Estimates from a network trained on simulations (not calculations):

| Compound | Theory | Remark | Result |
|---|---|---|---|
| interface of β-Al1.25In0.25Ga0.5O3 with β-AlxIn1−xGaO3 (x = 0.75), coherently strained to (−201)-oriented β-Al1.25Ga0.75O3 | an ML model of a dielectric-dependent hybrid + spin-orbit coupling | this method failed a lab check | VBO (β-Al1.25In0.25Ga0.5O3 relative to β-Al0.75In0.25GaO3) -0.2 eV |
| interface of PbTiO3 with AgSbO3, coherently strained to (001)-oriented BaTi0.75Ge0.25O3 | an ML model of a dielectric-dependent hybrid + spin-orbit coupling | this method failed a lab check | VBO (PbTiO3 relative to AgSbO3) 0.5 eV |
| interface of β-(InxGa1−x)2O3 (x = 0.25) with β-Al0.25In0.5Ga1.25O3, coherently strained to (−201)-oriented β-Al0.75Ga1.25O3 | an ML model of a dielectric-dependent hybrid + spin-orbit coupling | this method failed a lab check | VBO (β-In0.5Ga1.5O3 relative to β-Al0.25In0.5Ga1.25O3) 0.0 eV |
| β-Al1.5Ga0.5O3/β-AlIn0.25Ga0.75O3 on β-AlIn0.25Ga0.75O3(001) | an ML model of a dielectric-dependent hybrid + spin-orbit coupling | this method failed a lab check | VBO (β-Al1.5Ga0.5O3 relative to β-AlIn0.25Ga0.75O3) -0.2 eV |
| NaTaO3/KTa0.5Nb0.5O3 on LSAT(001) | an ML model of a dielectric-dependent hybrid + spin-orbit coupling | this method failed a lab check | VBO (NaTaO3 relative to KTa0.5Nb0.5O3) -0.3 eV |
| interface of β-AlInxGa1−xO3 (x = 0.5) with β-Al1.5In0.25Ga0.25O3, coherently strained to (−201)-oriented β-Al0.25Ga1.75O3 | an ML model of a dielectric-dependent hybrid + spin-orbit coupling | this method failed a lab check | VBO (β-AlIn0.5Ga0.5O3 relative to β-Al1.5In0.25Ga0.25O3) 0.5 eV |
| Sr0.5Pb0.5Zr0.75Hf0.25O3/Sr0.5Pb0.5Hf0.75Ti0.25O3 on LaScO3(001) | an ML model of a dielectric-dependent hybrid + spin-orbit coupling | this method failed a lab check | VBO (Sr0.5Pb0.5Zr0.75Hf0.25O3 relative to Sr0.5Pb0.5Hf0.75Ti0.25O3) 0.0 eV |
| interface of YxBi1−xGaO3 (x = 0.5) with YxBi1−xScO3 (x = 0.5), coherently strained to (001)-oriented LaAl0.75Lu0.25O3 | an ML model of a dielectric-dependent hybrid + spin-orbit coupling | this method failed a lab check | VBO (Y0.5Bi0.5GaO3 relative to Y0.5Bi0.5ScO3) -0.1 eV |
| interface of β-Al0.25In0.5Ga1.25O3 with β-AlxIn1−xGaO3 (x = 0.75), coherently strained to (−201)-oriented β-In0.5Ga1.5O3 | an ML model of a dielectric-dependent hybrid + spin-orbit coupling | this method failed a lab check | VBO (β-Al0.25In0.5Ga1.25O3 relative to β-Al0.75In0.25GaO3) 0.2 eV |
| Ba0.5Ca0.5SnO3/SrSnO3 on SrTiO3(001) | an ML model of a dielectric-dependent hybrid + spin-orbit coupling | this method failed a lab check | VBO (Ba0.5Ca0.5SnO3 relative to SrSnO3) 0.0 eV |
| interface of β-Al0.75In0.5Ga0.75O3 with β-(AlxGa1−x)2O3 (x = 0.25), coherently strained to (010)-oriented β-AlIn0.25Ga0.75O3 | an ML model of a dielectric-dependent hybrid + spin-orbit coupling | this method failed a lab check | VBO (β-Al0.75In0.5Ga0.75O3 relative to β-Al0.5Ga1.5O3) 0.0 eV |
| interface of β-Al1.25In0.25Ga0.5O3 with β-Al1.25In0.5Ga0.25O3, coherently strained to (010)-oriented β-In0.25Ga1.75O3 | an ML model of a dielectric-dependent hybrid + spin-orbit coupling | this method failed a lab check | VBO (β-Al1.25In0.25Ga0.5O3 relative to β-Al1.25In0.5Ga0.25O3) 0.0 eV |
| interface of NaTaO3 with BiScO3, coherently strained to (001)-oriented SrTiO3 | an ML model of a dielectric-dependent hybrid + spin-orbit coupling | this method failed a lab check | VBO (NaTaO3 relative to BiScO3) -1.2 eV |
| interface of PbTiO3 with Sr0.5Pb0.5Hf0.25Ti0.75O3, coherently strained to (001)-oriented BiScO3 | an ML model of a dielectric-dependent hybrid + spin-orbit coupling | this method failed a lab check | VBO (PbTiO3 relative to Sr0.5Pb0.5Hf0.25Ti0.75O3) 0.2 eV |
| interface of PbHfO3 with PbHfxTi1−xO3 (x = 0.25), coherently strained to (001)-oriented LaGaO3 | an ML model of a dielectric-dependent hybrid + spin-orbit coupling | this method failed a lab check | VBO (PbHfO3 relative to PbHf0.25Ti0.75O3) -0.1 eV |
| SrTiO3/PbSnO3 on LaAl0.5Ga0.5O3(001) | an ML model of a dielectric-dependent hybrid + spin-orbit coupling | this method failed a lab check | VBO (SrTiO3 relative to PbSnO3) -0.4 eV |